Neural-network predictions for known or invented materials (not calculations)

ML-r²SCAN+rVV10 with HSE06 band edges run on monolayer BiOBr on VS2 (remark: this method failed a lab check) finished: n-type SBH = 0.79 eV
ML-r²SCAN+rVV10 with HSE06 band edges run on monolayer HfS2 on Mo(111) (remark: this method failed a lab check) finished: n-type SBH = 0.38 eV
ML-r²SCAN+rVV10 with HSE06 band edges run on 1L-MoSSe (S side down) on a NbN(100) electrode (remark: this method failed a lab check) finished: n-type SBH = 0.31 eV
ML-r²SCAN+rVV10 with HSE06 band edges run on 1L-MoSi2N4 on a TaC(100) electrode (remark: this method failed a lab check) finished: n-type SBH = 0.01 eV
ML-r²SCAN+rVV10 with HSE06 band edges run on 1L-HfS2 on a Zr(0001) electrode (remark: this method failed a lab check) finished: n-type SBH = 0.45 eV
ML-r²SCAN+rVV10 with HSE06 band edges run on 1L-SnSe on a Pt(110) electrode (remark: this method failed a lab check) finished: n-type SBH = 0.68 eV
ML-r²SCAN+rVV10 with HSE06 band edges run on 1L-ZrS3 on a Cu(110) electrode (remark: this method failed a lab check) finished: n-type SBH = 0.22 eV
ML-r²SCAN+rVV10 with HSE06 band edges run on 1L-MoSi2N4 on a Ga(010) electrode (remark: this method failed a lab check) finished: n-type SBH = 0.79 eV